Output of a DFT surrogate for real and hypothetical materials (not first-principles results):

crystal	space group	functional	result
Zn3V9Ba2Se8	P4/mmm	ML-DFT (r2SCAN)	phonon zero-point energy EZP 32 meV per atom
La2Nb5Sc5	Fm-3m	ML-DFT (r2SCAN)	CIELAB lightness L* 80
Ga2Pd3V3	P-4m2	ML-DFT (r2SCAN)	ratio of absorption cross-section to particle volume for a small sphere suspended in water at wavelengths of 400 to 700 nm 12 μm²/μm³
V12MnSi3	Pmmm	ML-DFT (r2SCAN)	elastic constant C33 335 GPa